Surrogate-model predictions for real and hypothetical materials

Task: estimate the ML-r²SCAN+rVV10 result for Cl5FRb6 (C2/m, No. 12).
Answer: density of states effective mass of holes 12.6 mₑ

Q: What does ML-r2SCAN meta-GGA give for Li3Na3P10Tc2 (R-3m, No. 166)?
A: The density of states effective mass of holes is 2.79 mₑ.

Q: What does ML-r²SCAN+rVV10 give for Cl4Ge6H8O6S2 (C2/c, No. 15)?
A: The density of states effective mass of holes is 4.3 mₑ.

Q: What does ML-r2SCAN meta-GGA give for Cs2CuF4 (Cmce, No. 64)?
A: The density of states effective mass of holes is 6.8 mₑ.

Q: What does ML-r²SCAN+U give for O4WY (P2/c, No. 13)?
A: The density of states effective mass of holes is 6.6 mₑ.

Q: What does ML-r²SCAN+U give for CoFeO32Zn30 (P4/mmm, No. 123)?
A: The density of states effective mass of holes is 9.0 mₑ.

Q: What does ML-r²SCAN+U+rVV10 give for CrI6Mg2 (C2/m, No. 12)?
A: The density of states effective mass of holes is 4.0 mₑ.

Task: estimate the ML-r²SCAN+rVV10 result for C16H15YO5 (P21, No. 4).
Answer: density of states effective mass of holes 8.5 mₑ